| compound | symmetry | system | theory | remark | result |
|---|---|---|---|---|---|
| gallium orthovanadate | Cmcm | F-for-O substitution | ML-r2SCAN with HSE06 band edges | further charges may be stable | ε(1+/0) − E_v 2.98 eV |
| Dy2RuAlC | P4/mmm | - | ML-r2SCAN | - | compression modulus 118 GPa |